Output of a DFT surrogate for known or invented materials

Within ML-r²SCAN, orthorhombic Zn12Fe19Mo (Cmmm) is found to have a ħω_p of 3.66 eV.